A fitted model's guesses for possibly hypothetical materials (not first-principles results)

Cs3H6S6Sc in R-3c
functional: ML-DFT (r2SCAN)
hole mass (in the ab plane): 3.0 m_e